Ga2CaAs2 (R-3m, rhombohedral) by ML-r2SCAN+rVV10 -> hole mass (along c) 0.09 m_e
C8H22I6Ag2Pb (P2_1/c, monoclinic) by ML-r2SCAN+rVV10 -> hole mass (along c) 0.6 m_e
Ag2PoCl6 (I4/m, tetragonal) by ML-r2SCAN+rVV10 -> hole mass (along c) 4 m_e
C3H5ClN4O4 (P2_1/c, monoclinic) by ML-r2SCAN+rVV10 -> hole mass (along c) 6 m_e